Learned estimates of DFT results (not simulated directly)

When Zn2B2O5 (P-1) is calculated with ML-r²SCAN, the phonon free energy at 600 K is 5 meV per atom.

When Li₅CoCl₈ (Cmmm) is calculated with ML-r2SCAN+U, the phonon free energy at 600 K is -126 meV per atom.

We ran ML-r²SCAN on C13H13F3N2O4S (P-1) and found that its phonon free energy at 600 K is 126 meV per atom.

When RaSrTiSn₂S₄O₁₆ (P1) is calculated with ML-r²SCAN, the phonon free energy at 600 K is -53 meV per atom.

We ran ML-r2SCAN+U on Y₂InAsO₆ (P2/m) and found that its phonon free energy at 600 K is -65 meV per atom.

When Rb₂Pt₃S₄ (Fmmm) is calculated with ML-r2SCAN+rVV10, the phonon free energy at 600 K is -177 meV per atom.

We ran ML-r2SCAN+U on Sr₃Fe₂WO₉ (C2/m) and found that its phonon free energy at 600 K is -72 meV per atom.

When Mg₄Zr₆Nb₅Tl₅ (C2/m) is calculated with ML-r²SCAN, the phonon free energy at 600 K is -179 meV per atom.

We ran ML-r2SCAN+rVV10 on Cu14SnGe7Se14S9 (C2) and found that its phonon free energy at 600 K is -161 meV per atom.

When ErVO₄ (I4₁/amd) is calculated with ML-r²SCAN, the phonon free energy at 600 K is -43 meV per atom.

We ran ML-r²SCAN on MgHgO₂ (R-3m) and found that its phonon free energy at 600 K is -73 meV per atom.

When Mg₂AlH₇ (C2/c) is calculated with ML-r²SCAN, the phonon free energy at 600 K is 97 meV per atom.